Estimated by a model fitted to DFT

[ML-estimated HSE06 hybrid DFT] wurtzite BeO (P63mc), Ga on Be's site next to Se on O's site (remark: shallow levels aren't counted): transition level above valence band (+2/+1) = 0.85 eV
[ML-estimated HSE06 hybrid DFT] ferroelectric orthorhombic hafnium dioxide, Re_Hf-F_O (remark: shallow levels aren't counted): transition level above valence band (-4/-6) = 5.89 eV
[surrogate r2SCAN meta-GGA] rocksalt zirconium mononitride (Fm-3m), arsenic–vacancy pair moving on the zirconium sublattice: migration barrier = 2.99 eV
[ML-predicted HSE06 hybrid DFT] diamond (carbon), Naᵢ-Hᵢ: binding energy (positive if they attract) (Fermi level at the conduction band's bottom) = 2.14 eV